Neural-network predictions for possibly hypothetical materials (not first-principles results)

We ran ML-r2SCAN shifted to the HSE06 gap on BaMg2Zr2O7 (space group No. 44) and found that its n(0) is 1.94.

We ran ML-r2SCAN+rVV10 on Zn2OsCl8 (space group No. 12) and found that its estimated Eg^dir is 0.70 eV.

We ran ML-r²SCAN on BaCa2Ti4Mo2P3 (space group Cmcm) and found that its compressional wave velocity is 5.13 km/s.

We ran ML-r2SCAN+rVV10 on Hf2ZrNb2 (space group No. 164) and found that its density ρ is 10.2 g/cm^3.

We ran ML-r²SCAN on a neutral N monovacancy (VN) in Y2WN4 (space group No. 139) and found that its vacancy-induced change in total magnetic moment is 0.008 μB.

When Tl3Co2PaO6 (space group No. 12) is calculated with ML-r2SCAN+U, the E(VB) − E(VB−1) in the spin channel of the valence-band maximum is 0.058 eV.

We ran ML-r2SCAN+rVV10 on a GdGaO3(100) (Pnma)/KSmS2(10-11) (R-3m) stack and found that its shortest interfacial contact distance is 2.34 angstrom.

We ran ML-r²SCAN on Ba9V2Pd9Pt3Rh6 (space group No. 115) and found that its ε2^inter(5 eV) is 5.78.